1. Na₄Li₈Sn₃Sb (I4/mmm): ML-r2SCAN meta-GGA shear modulus 19.1 GPa
2. P6₃/mmc Al₅C₃N(0001)/Fm3̄m BaF₂(111): ML-r²SCAN+rVV10 with HSE06 band edges valence offset (film less substrate) 5.38 eV
3. ordered Rb₀.₅Li₀.₅AlSi (Pmma): ML-r2SCAN meta-GGA estimated band gap 0.00 eV
4. Tl solute in Au at 700 K: ML-r2SCAN meta-GGA free energy of segregation to grain boundaries -0.37 eV